Calculated results with some random noise added

monoclinic HfO2, one N atom in place of a host O atom with Sn substituting for Hf as its nearest neighbour / approximate HSE06 / binding energy associated with N_O(+4) + Sn_Hf(0) → N_O–Sn_Hf(+4): 0.31 eV